Estimated by a model fitted to DFT

{"compound": "hexagonal Ru7B3(10-10) deposited on tetragonal BaSe3(001)", "method": "ML-r²SCAN+rVV10", "remark": "this method failed a lab check: work of separation", "work of separation [J/m²]": 2.2}
{"compound": "Fm-3m LaMg3(100) on R-3m B6O(01-12)", "method": "ML-r²SCAN+rVV10", "remark": "this method failed a lab check: work of separation", "work of separation [J/m²]": 3.2}
{"compound": "cubic NdB6(111) deposited on trigonal Sc2C(0001)", "method": "ML-r²SCAN+rVV10", "work of separation [J/m²]": 2.8}
{"compound": "cubic BaS(100) deposited on rock-salt NaI(100)", "method": "ML-r²SCAN+rVV10", "work of separation [J/m²]": 0.6}